Q: What does ML-HSE06 with spin–orbit coupling give for Si0.9375Ge0.0625/Si0.75Ge0.25 on Si0.03125Ge0.96875(001) (remark: this method failed a lab check)?
A: The electron barrier from the first layer into the second is 0.15 eV.

Task: estimate the ML-HSE06 with spin–orbit coupling result for In0.625Al0.375As0.9375Sb0.0625/In0.9375Ga0.0625As on InP(001) (remark: this method failed a lab check).
Answer: electron barrier from the first layer into the second -0.49 eV

Task: estimate the ML-HSE06 with spin–orbit coupling result for the In0.625Ga0.375As0.8125P0.1875/InAlAs (In fraction 0.625) heterojunction (substrate: In0.75Al0.25As(001)) (remark: this method failed a lab check).
Answer: electron barrier from the first layer into the second 0.35 eV

Task: estimate the ML-HSE06 with spin–orbit coupling result for the In0.1875Ga0.8125As0.125Sb0.875/InGaAs (In fraction 0.875) heterojunction (substrate: AlAs0.75Sb0.25(001)) (remark: this method failed a lab check).
Answer: electron barrier from the first layer into the second -0.79 eV

Q: What does ML-HSE06 with spin–orbit coupling give for GaP0.3125Sb0.6875/In0.5Al0.1875Ga0.3125P on GaAs(001) (remark: this method failed a lab check)?
A: The electron barrier from the first layer into the second is 0.03 eV.

Task: estimate the ML-HSE06 with spin–orbit coupling result for the AlAsSb (Sb fraction 0.875)/In0.375Al0.625As0.75P0.25 heterojunction (substrate: InAs(001)) (remark: this method failed a lab check).
Answer: electron barrier from the first layer into the second -0.49 eV

Q: What does ML-HSE06 with spin–orbit coupling give for the CdZnO (Cd fraction 0.125)/AlGaN (Al fraction 0.4375) heterojunction (substrate: ZnO(10−10)) (remark: this method failed a lab check)?
A: The electron barrier from the first layer into the second is 1.03 eV.

Task: estimate the ML-HSE06 with spin–orbit coupling result for the AlGaN (Al fraction 0.1875)/ZnO heterojunction (substrate: GaN(0001)) (remark: this method failed a lab check).
Answer: electron barrier from the first layer into the second -0.61 eV

Q: What does ML-HSE06 with spin–orbit coupling give for In0.0625Al0.25Ga0.6875N/In0.125Al0.5Ga0.375N on Al0.1875Ga0.8125N(10−10) (remark: this method failed a lab check)?
A: The electron barrier from the first layer into the second is 0.06 eV.

Task: estimate the ML-HSE06 with spin–orbit coupling result for the InGaP (In fraction 0.75)/CdMgS (Cd fraction 0.75) heterojunction (substrate: InP(001)) (remark: this method failed a lab check).
Answer: electron barrier from the first layer into the second 0.01 eV

Task: estimate the ML-HSE06 with spin–orbit coupling result for the In0.6875Ga0.3125As0.8125P0.1875/AlAs heterojunction (substrate: GaAs(001)) (remark: this method failed a lab check).
Answer: electron barrier from the first layer into the second 0.55 eV

Q: What does ML-HSE06 with spin–orbit coupling give for the CdTe/CdMgTe (Cd fraction 0.625) heterojunction (substrate: CdTe(110)) (remark: this method failed a lab check)?
A: The electron barrier from the first layer into the second is 0.31 eV.

Q: What does ML-HSE06 with spin–orbit coupling give for GaAs0.4375P0.5625/AlAs on GaP0.875Sb0.125(001) (remark: this method failed a lab check)?
A: The electron barrier from the first layer into the second is -0.48 eV.

Task: estimate the ML-HSE06 with spin–orbit coupling result for the InAsP (P fraction 0.9375)/AlPSb (Sb fraction 0.1875) heterojunction (substrate: InP(001)) (remark: this method failed a lab check).
Answer: electron barrier from the first layer into the second 0.08 eV

Task: estimate the ML-HSE06 with spin–orbit coupling result for the AlGaSb (Al fraction 0.0625)/InAsP (P fraction 0.375) heterojunction (substrate: InP(001)) (remark: this method failed a lab check).
Answer: electron barrier from the first layer into the second -0.85 eV

Task: estimate the ML-HSE06 with spin–orbit coupling result for the AlSb/In0.3125Al0.25Ga0.4375As0.75Sb0.25 heterojunction (substrate: In0.25Al0.75As(001)) (remark: this method failed a lab check).
Answer: electron barrier from the first layer into the second -0.21 eV